Machine-learning estimates, not calculations

[ML-estimated HSE06 hybrid DFT] tungstenite (WS2) (space group #194), nearest-neighbor Cl_S–Al_W pair: binding energy (positive if they attract) (between neutral defects) = 2.24 eV
[ML-estimated HSE06 hybrid DFT] ZnTe, nearest-neighbor Cl_Te–As_Te pair: binding energy (positive if they attract) (Fermi level at the valence band's top) = 0.3 eV
[ML-r2SCAN meta-GGA] 4H-SiC (space group #186), Cl–vacancy pair moving on the Si sublattice, 1+ charge state: migration barrier = 5.8 eV
[ML-HSE06 hybrid DFT] HfSiO4 (space group I41/amd), Al on Si's site next to Cu on Si's site: binding energy (positive if they attract) (Al_Si(0) + Cu_Si(0) → Al_Si–Cu_Si(0)) = 0.64 eV